Machine-learning estimates for possibly hypothetical materials (not simulated directly)

When Ti2TeSe2 [R-3m, No. 166] is calculated with ML-DFT (r2SCAN), the bulk modulus is 33 GPa.

When ZrPd2CoO6 [C2/m, No. 12] is calculated with ML-r2SCAN+U, the E_form is -1.6 eV atom⁻¹.

When InLaGe [P63/mmc, No. 194] is calculated with ML-DFT (r2SCAN), the E_form is -0.7 eV atom⁻¹.

We ran ML-r2SCAN+rVV10 on the PuB2O6 (210) surface [C2, No. 5] and found that its γ_surf is 0.6 J/m2.

We ran ML-DFT (r2SCAN) on Mg4Ru5V7 [P4mm, No. 99] and found that its E_form is -0.3 eV atom⁻¹.

When Y4Ni3Ga [Pmm2] is calculated with ML-DFT (r2SCAN), the E_form is -0.4 eV atom⁻¹.

We ran ML-r2SCAN+rVV10 on the TlKBr4 (120) surface [P212121, No. 19] and found that its γ_surf is 0.2 J/m2.

When HfMgSc14 [P4/mmm, No. 123] is calculated with ML-DFT (r2SCAN), the room-temperature resistivity is 137 μΩ cm.